Estimates, from a fitted model

The tabulated ML-estimated room-temperature thermal conductivity of CdPt10Hf3 is 9.1 W/(m K).